# A fitted model's guesses for possibly hypothetical materials (not simulated directly)

Calculations on a S atom occupying a N lattice site (S_{N}) in triclinic Al₃BaLiN₄ (P1̄) with ML-r²SCAN with HSE06 band edges (remark: further charges may be stable) yield an E(0/+1) - E_VBM of 3.66 eV. With ML-DD-RSH-CAM, we obtain for O vacancy in C6H4CsNO3 (P21/c) (remark: further charges may be stable) an E(0/+1) - E_VBM of 2.50 eV.